Y5ThCo3C6 (yttrium thorium cobalt carbide) [Imm2]
functional: ML-r2SCAN, from the Fermi surface
average unscreened plasma frequency: 1.66 eV